Formula & Space group & Case & Method & Surface energy per unit area [J/m2] \\
\hline
Sr$_2$Ga$_7$Al & P$\bar{4}$m2, No. 115 & (001) surface plane & ML-r²SCAN & 0.9 \\